{"compound": "N3 Sc2 V1", "space_group": "#12", "method": "ML-r2SCAN", "shear modulus [GPa]": 174}
{"compound": "Be1 Ca1 O5 Y2", "space_group": "#33", "system": "substitutional hafnium on the yttrium site", "method": "an ML model of the study of a defect (r2SCAN, against HSE06's band edges, with one trapped carrier's self-interaction removed)", "remark": "further charges may be stable", "defect's formation energy in mid-gap, under the growth that favours it [eV]": -0.8}
{"compound": "cobalt distannide on top of silicon(111), with Sb segregated at the interface", "method": "ML-r2SCAN with HSE06 band edges", "remark": "this method failed a lab check", "electron barrier [eV]": 0.4}
{"compound": "vanadium disulfide/monolayer MoSSe (S side down) contact", "method": "ML-r2SCAN+rVV10 with HSE06 band edges", "remark": "this method failed a lab check", "electron barrier [eV]": 1.1}
{"compound": "Pb(001) on YB6(111) (calcium hexaboride structure)", "method": "ML-r2SCAN+rVV10", "remark": "this method failed a lab check", "work of separation [J/m²]": 0.7}
{"compound": "Ca1 Na1 O6 Sn1 V1", "space_group": "#216", "method": "ML-HSE06", "energy of formation [eV/atom]": -2.2}
{"compound": "Al1 La4 Pd3(010) slab", "space_group": "#47", "method": "an ML model of the study of adsorption in HSE06 (starting from r2SCAN's structures)", "adsorption energy of N by HSE06 [eV]": -1.6}
{"compound": "C1 Ni2(100) slab", "space_group": "#14", "method": "ML-RPBE", "adsorption energy of CH3 by RPBE [eV]": 0.6}
{"compound": "Ba2Ti11O24", "space_group": "P1", "method": "ML-r2SCAN", "static permittivity": 46}
{"compound": "TbSe3", "space_group": "Cmcm", "system": "(010) surface", "method": "ML-r2SCAN+rVV10", "work function [eV]": 5.3}
{"compound": "amorphous SiO2/HfO2 with an oxide layer of 75% Be and 25% Y", "method": "ML-r2SCAN", "remark": "a learned potential made the glass; this method failed a lab check; the HfO2 is largely crystalline", "threshold shift [V]": -0.07}
{"compound": "Li4CoFeS4", "space_group": "Cm", "system": "Co migration by the interstitial mechanism, charge: 2, path: the easiest", "method": "ML-r2SCAN+rVV10 on a learned potential's paths", "migration barrier [eV]": 0.6}
{"compound": "copper niobium sulfide (Cu3NbS4)", "space_group": "#215", "system": "hydrogen in an interstitial position", "method": "ML-r2SCAN with HSE06 band edges", "remark": "further charges may be stable", "transition level above valence band (+1/0) [eV]": 1.4}
{"compound": "NbFCl3", "space_group": "Immm", "system": "(011) surface", "method": "ML-r2SCAN+rVV10", "ionization energy [eV]": 6.9}
{"compound": "Ag1 O6 Si2 V1", "space_group": "#15", "system": "silver vacancy hopping, ion charge: 1, path: the easiest", "method": "ML-r2SCAN+U on a learned potential's paths", "migration barrier [eV]": 1.0}
{"compound": "Co4 Ni1(100) slab", "space_group": "#87", "method": "ML-r2SCAN", "surface energy [J/m2]": 2.6}